Machine-learning estimates, not calculations

At the ML-estimated r2SCAN+rVV10 level, Fm-3m HgF2(110) on Fm-3m K2Pt(110) shows a work of separation of 1.8 J/m2.
According to ML-estimated r2SCAN+rVV10, P6422 TaSi2(10-10) on R-3m NaInS2(10-14) (remark: this method failed a lab check: work of separation) has a work of separation of 1.4 J/m2.
According to ML-estimated r2SCAN+rVV10, Im-3m Cr(110) on P63/mmc Mg(10-10) has a work of separation of 2.4 J/m2.
At the ML-estimated r2SCAN+rVV10 level, a hexagonal Re(0001)/antifluorite Rh₂P(111) junction shows a work of separation of 3.6 J/m2.
According to ML-estimated r2SCAN+rVV10, a rhombohedral Ga₂O₃(01-12)/hexagonal WS₂(0001) junction has a work of separation of 0.4 J/m2.
According to ML-estimated r2SCAN+rVV10, Fd-3m YNi2(110) on I4/mmm Pt2Si(112) has a work of separation of 3.8 J/m2.
According to ML-estimated r2SCAN+rVV10, a tetragonal TaAs(001)/MoSi2-type TaNi₂(001) junction has a work of separation of 4.3 J/m2.
According to ML-estimated r2SCAN+rVV10, a cubic Ni₃Ge(110)/cuprite Cu₂O(110) junction (remark: this method failed a lab check: work of separation) has a work of separation of 3 J/m2.